Estimated by a model fitted to DFT

| Compound | Symmetry | Case | Theory | Remark | Result |
|---|---|---|---|---|---|
| HfZrO4 | Pc | C on O's site next to Fe on Hf's site, an ordered alloy | ML-DFT-HSE06 | shallow levels aren't counted | E(+4/+5) - E_VBM 1.83 eV |
| h-BN | P63/mmc | N on B's site next to Ta on B's site | surrogate DFT-HSE06 | - | pair binding energy (positive = bound) for neutral pair from neutral constituents 1.83 eV |
| 4H-carborundum | - | vanadium incorporated on the carbon sublattice paired with cobalt at an interstitial site | estimated DFT-HSE06 | - | pair binding energy (positive = bound) for E_F at midgap 0.46 eV |
| zinc blende SiGe | - | nearest-neighbor V_{Si}–Feᵢ pair, long-range-ordered alloy | ML-predicted DFT-HSE06 | shallow levels aren't counted | E(0/+1) - E_VBM 0.08 eV |
| cubic ceric oxide | - | nearest-neighbor Ca_{Ce}–Mg_{Ce} pair | ML-predicted DFT-HSE06 | - | pair binding energy (positive = bound) for neutral pair from neutral constituents 1.14 eV |
| indium gallium zinc oxide (InGaZnO₄) | P2/m | nearest-neighbor La_{In}–Mg_{Zn} pair, long-range-ordered alloy | estimated DFT-HSE06 | - | pair binding energy (positive = bound) for E_F at the CBM 0.01 eV |
| zinc telluride (ZnTe) | - | V_{Te}-mediated S_{Te} diffusion, charge state +2 | ML-predicted DFT-HSE06 | - | migration barrier 1.47 eV |
| aluminium nitride (AlN) | - | nearest-neighbor C_{N}–Naᵢ pair | ML-predicted DFT-HSE06 | - | pair binding energy (positive = bound) for (C_{N}–Naᵢ)⁺² from C_{N}⁺¹ + Naᵢ⁺¹ -0.24 eV |
| monoclinic zirconium(IV) oxide | - | nearest-neighbor P_{Zr}–Sr_{Zr} pair | ML-DFT-HSE06 | shallow levels aren't counted | E(-1/+1) - E_VBM 1.36 eV |
| hafnium(IV) silicate (HfSiO₄) | I4₁/amd | nearest-neighbor Ge_{Si}–P_{Hf} pair | surrogate DFT-HSE06 | - | pair binding energy (positive = bound) for (Ge_{Si}–P_{Hf})⁻¹ from Ge_{Si}⁰ + P_{Hf}⁻¹ 0.46 eV |
| gallium monophosphide (GaP) | - | nearest-neighbor Y_{Ga}–Oᵢ pair | ML-estimated DFT-HSE06 | - | pair binding energy (positive = bound) for (Y_{Ga}–Oᵢ)⁰ from Y_{Ga}⁰ + Oᵢ⁰ 0.33 eV |
| alpha-quartz SiO2 | P3221 | Al on Si's site next to O on Si's site | ML-estimated DFT-HSE06 | shallow levels aren't counted | E(-1/0) - E_VBM 3.1 eV |
| alpha-aluminum(III) oxide | R3̄c | nearest-neighbor C_{O}–Oᵢ pair | ML-DFT-HSE06 | - | pair binding energy (positive = bound) for neutral pair from neutral constituents 3.3 eV |
| indium monophosphide (InP) | - | nearest-neighbor C_{In}–Ga_{P} pair | ML-estimated DFT-HSE06 | - | pair binding energy (positive = bound) for neutral pair from neutral constituents 2.03 eV |
| tetragonal SrTiO3 | I4/mcm | P on Ti's site next to a vacancy of O | ML-DFT-HSE06 | shallow levels aren't counted | E_CBM - E(+1/+3) 0.21 eV |
| anatase (titanium(IV) oxide) | - | nearest-neighbor V_{Ti}–V_{Ti} pair | estimated DFT-HSE06 | shallow levels aren't counted | E(-4/0) - E_VBM 1.92 eV |
| elemental silicon (Si) | - | nearest-neighbor Mnᵢ–Oᵢ pair | ML-DFT-HSE06 | - | pair binding energy (positive = bound) for E_F at the VBM 0.62 eV |
| C-type scandium sesquioxide | - | nearest-neighbor Mg_{Sc}–Ti_{Sc} pair | ML-predicted DFT-HSE06 | - | pair binding energy (positive = bound) for (Mg_{Sc}–Ti_{Sc})⁻² from Mg_{Sc}⁻¹ + Ti_{Sc}⁻¹ -0.18 eV |
| ordered zinc blende GaInAs₂ | - | interstitial iron diffusion, charge state 0 | ML-estimated DFT-HSE06 | - | migration barrier 0.37 eV |
| cadmium(II) telluride (CdTe) | - | nearest-neighbor B_{Cd}–W_{Cd} pair | surrogate DFT-HSE06 | shallow levels aren't counted | E_CBM - E(+1/+2) 0.74 eV |
| diamond-cubic Ge | Fd-3m | B on Ge's site next to interstitial N | ML-predicted DFT-HSE06 | shallow levels aren't counted | E(-1/0) - E_VBM 0.69 eV |
| wurtzite beryllium monoxide | - | V_{O}-mediated Te_{O} diffusion, charge state +2 | ML-predicted DFT-HSE06 | - | migration barrier 4.17 eV |
| HfO2 | Pca21 | La on Hf's site next to W on Hf's site | ML-estimated DFT-HSE06 | - | pair binding energy (positive = bound) for (La_{Hf}–W_{Hf})⁻² from La_{Hf}⁻¹ + W_{Hf}⁻¹ 0.08 eV |
| rhombohedral perovskite lanthanum aluminium oxide | - | nearest-neighbor C_{O}–K_{Al} pair | ML-estimated DFT-HSE06 | - | pair binding energy (positive = bound) for (C_{O}–K_{Al})⁻³ from C_{O}⁻¹ + K_{Al}⁻² -0.37 eV |
| zinc-blende GaAs | F-43m | Be on Ga's site next to C on Ga's site | ML-estimated DFT-HSE06 | - | pair binding energy (positive = bound) for E_F at the CBM 0.12 eV |
| beta-gallium sesquioxide | - | nearest-neighbor Mo_{Ga}–V_{O} pair | ML-DFT-HSE06 | shallow levels aren't counted | E(+3/+4) - E_VBM 1.48 eV |
| C | Fd-3m | Si on C's site next to vanadium (V, which isn't a vacancy) on C's site | surrogate DFT-HSE06 | - | pair binding energy (positive = bound) for (Si_{C}–vanadium_{C})⁻¹ from Si_{C}⁰ + vanadium_{C}⁻¹ -1.26 eV |
| rutile tin(IV) oxide | P4₂/mnm | nearest-neighbor Cuᵢ–Hᵢ pair | surrogate DFT-HSE06 | - | pair binding energy (positive = bound) for (Cuᵢ–Hᵢ)⁺² from Cuᵢ⁺¹ + Hᵢ⁺¹ -0.1 eV |
| 2H-moly disulfide | - | nearest-neighbor F_{S}–Re_{Mo} pair | surrogate DFT-HSE06 | shallow levels aren't counted | E(-1/0) - E_VBM 1.39 eV |
| gallium(III) antimonide (GaSb) | - | interstitial molybdenum diffusion, charge state 0 | ML-estimated DFT-HSE06 | - | migration barrier 1.09 eV |
| bixbyite yttrium sesquioxide | - | nearest-neighbor Mo_{Y}–Zn_{Y} pair | surrogate DFT-HSE06 | - | pair binding energy (positive = bound) for (Mo_{Y}–Zn_{Y})⁺³ from Mo_{Y}⁺³ + Zn_{Y}⁰ 0.61 eV |
| disilicon dinitride oxide (Si₂N₂O) | Cmc2₁ | nearest-neighbor Mo_{Si}–Zr_{Si} pair | surrogate DFT-HSE06 | - | pair binding energy (positive = bound) for E_F at the CBM -0.74 eV |